Estimated by a model fitted to DFT

Formula & Method & Remark & Work of separation [J/m²] \\
\hline
Al(001) on TaN(11−20) (ε-TaN structure) & ML-estimated r2SCAN+rVV10 & this method has passed no lab check, and failed one on pairs that react & 2.12 \\
hexagonal YB2(11-20)/orthorhombic BaB2Se6(001) & ML-estimated r2SCAN+rVV10 & this method failed a lab check: work of separation & 2.04 \\
cubic NiAl(110)/hexagonal Co(10-11) & ML-estimated r2SCAN+rVV10 & - & 3.74 \\
α-W(110)/tetragonal WSi2(101) & ML-estimated r2SCAN+rVV10 & - & 4.57 \\
hexagonal WC(11-20)/orthorhombic Pd3Te2(021) & ML-estimated r2SCAN+rVV10 & - & 2.95 \\
Pm-3m MgPd(100) on Cmce CoGe2(201) & ML-estimated r2SCAN+rVV10 & - & 2.72 \\
CuAu(101) on a Ca-ended CaTiO3(010) substrate & ML-estimated r2SCAN+rVV10 & this method failed a lab check: a work of adhesion's change between two substrates & 0.91 \\
hexagonal AlN(11-20)/tetragonal MnF2(100) & ML-estimated r2SCAN+rVV10 & - & 1.77 \\
cubic Ir(110)/rhombohedral InSe(0001) & ML-estimated r2SCAN+rVV10 & this method failed a lab check: work of separation & 1.46 \\
tetragonal PaAs2(001)/hexagonal Nb2AlC(0001) & ML-estimated r2SCAN+rVV10 & - & 3.26 \\
rhombohedral KYS2(10-14)/loellingite FeAs2(010) & ML-estimated r2SCAN+rVV10 & - & 0.38 \\
full-Heusler Co2FeAl(111)/tetragonal Pt2Si(112) & ML-estimated r2SCAN+rVV10 & - & 3.47 \\
hexagonal Ta5N6(10-10)/hexagonal WB2(0001) & ML-estimated r2SCAN+rVV10 & - & 4.56 \\
tetragonal ZrAl3(001)/tetragonal ZrS(001) & ML-estimated r2SCAN+rVV10 & - & 1 \\
B2 HoHg(110)/cubic BaZrO3(110) & ML-estimated r2SCAN+rVV10 & this method failed a lab check: work of separation & 1.65 \\
hexagonal BN(0001)/cubic K2O(111) & ML-estimated r2SCAN+rVV10 & - & 0.23 \\
cubic RbAu(110)/spinel ZnCr2O4(100) & ML-estimated r2SCAN+rVV10 & - & 1.39 \\
tetragonal SrGa4(101)/cubic InP(110) & ML-estimated r2SCAN+rVV10 & this method failed a lab check: work of separation & 1.16 \\
C2/m NbSb2(001) on I4/mcm W5Si3(100) & ML-estimated r2SCAN+rVV10 & - & 2.41 \\
hexagonal Hf(0001)/FeB-type TiB(101) & ML-estimated r2SCAN+rVV10 & - & 4.97 \\
orthorhombic PdGe(111)/cubic Si(111) & ML-estimated r2SCAN+rVV10 & this method failed a lab check: work of separation & 2.52 \\
Pm-3m Po(100) on Pm-3m Ti3AlC(100) & ML-estimated r2SCAN+rVV10 & - & 1.96 \\
orthorhombic perovskite SrRuO3(010)/cubic AlP(110) & ML-estimated r2SCAN+rVV10 & this method failed a lab check: work of separation & 1.72 \\
tetragonal Cu2ZnSiTe4(001)/orthorhombic Sr3As4(110) & ML-estimated r2SCAN+rVV10 & - & 0.78 \\
B2 SmRh(110)/cubic CoSi(110) & ML-estimated r2SCAN+rVV10 & - & 3.15 \\
tetragonal TaMoN(001)/monoclinic Ni3Sn4(001) & ML-estimated r2SCAN+rVV10 & - & 1.69 \\
P-3m1 Sc2C(10-10) on P-62m Pd2Si(11-21) & ML-estimated r2SCAN+rVV10 & - & 2.91 \\
I-4 Ni3P(110) on R-3m SrNiF6(11-20) & ML-estimated r2SCAN+rVV10 & this method failed a lab check: work of separation & 1.57 \\
orthorhombic CoB(110)/hexagonal WB2(10-12) & ML-estimated r2SCAN+rVV10 & - & 4.26 \\
tetragonal BaNb7O9(001)/cubic CuCl(100) & ML-estimated r2SCAN+rVV10 & this method failed a lab check: work of separation & 0.97 \\
Fe2P-type Pd2Si(0001)/cubic K2SiF6(111) & ML-estimated r2SCAN+rVV10 & this method failed a lab check: work of separation & 0.3 \\
face-centered cubic Ni(110)/C54 RuAl2(111) & ML-estimated r2SCAN+rVV10 & this method failed a lab check: work of separation & 3.76 \\